Estimated by a model fitted to DFT

With ML-estimated r²SCAN, we obtain for Cu migration by the vacancy mechanism in SiC (P63mc) (4H, on Si's site, paired with a vacancy of Si, charge -2) a migration barrier of 3.29 eV.
With ML-HSE06, we obtain for the rhenium–vacancy pair moving on the aluminum sublattice in θ-alumina (q = -2) a migration barrier of 3 eV.
With estimated r²SCAN, we obtain for the arsenic–vacancy pair moving on the oxygen sublattice in tetragonal zirconia (q = +1) a migration barrier of 2.11 eV.
With ML-predicted r²SCAN, we obtain for interstitial antimony (Sb(i)) diffusion in zinc-blende cadmium telluride (q = +5) a migration barrier of 1.49 eV.